Machine-learning estimates for materials that may not exist (not simulated directly)

We ran an ML model of a dielectric-dependent hybrid with spin–orbit coupling on a PbHfO3/PbTiO3 heterostructure, coherently strained to (001)-oriented Ba0.5Pb0.5SnO3 (remark: this method failed a lab check) and found that its valence-band edge of PbHfO3 above that of PbTiO3 is -0.2 eV.
We ran an ML model of a dielectric-dependent hybrid with spin–orbit coupling on PbHfO3/Ba0.5Pb0.5SnO3 on PrScO3(001) (remark: this method failed a lab check) and found that its valence-band edge of PbHfO3 above that of Ba0.5Pb0.5SnO3 is 0.9 eV.
When an AgNbO3/BiIn0.25Ga0.75O3 heterostructure, coherently strained to (001)-oriented AgNbO3 is calculated with an ML model of a dielectric-dependent hybrid with spin–orbit coupling (remark: this method failed a lab check), the valence-band edge of AgNbO3 above that of BiGa0.75In0.25O3 is -0.1 eV.
When a Na0.5K0.5NbO3/PbHfO3 heterostructure, coherently strained to (001)-oriented YScO3 is calculated with an ML model of a dielectric-dependent hybrid with spin–orbit coupling (remark: this method failed a lab check), the valence-band edge of K0.5Na0.5NbO3 above that of PbHfO3 is -0.8 eV.
We ran an ML model of a dielectric-dependent hybrid with spin–orbit coupling on a CaTi0.75Sn0.25O3/KNb0.5Ta0.5O3 heterostructure, coherently strained to (001)-oriented LaAlO3 (remark: this method failed a lab check) and found that its valence-band edge of CaSn0.25Ti0.75O3 above that of KTa0.5Nb0.5O3 is 0.0 eV.
We ran an ML model of a dielectric-dependent hybrid with spin–orbit coupling on a β-Ga1.75Al0.25O3/β-Al0.25In0.5Ga1.25O3 heterostructure, coherently strained to (001)-oriented β-Al0.25In0.25Ga1.5O3 (remark: this method failed a lab check) and found that its valence-band edge of β-Al0.25Ga1.75O3 above that of β-Al0.25In0.5Ga1.25O3 is -0.1 eV.
We ran an ML model of a dielectric-dependent hybrid with spin–orbit coupling on a Ba0.5Pb0.5Hf0.75Ti0.25O3/NaNbO3 heterostructure, coherently strained to (001)-oriented YInO3 (remark: this method failed a lab check) and found that its valence-band edge of Ba0.5Pb0.5Hf0.75Ti0.25O3 above that of NaNbO3 is 0.5 eV.
When a β-Ga0.5Al1.5O3/β-Al0.25In0.25Ga1.5O3 heterostructure, coherently strained to (−201)-oriented β-AlGaO3 is calculated with an ML model of a dielectric-dependent hybrid with spin–orbit coupling (remark: this method failed a lab check), the valence-band edge of β-Al1.5Ga0.5O3 above that of β-Al0.25In0.25Ga1.5O3 is -0.6 eV.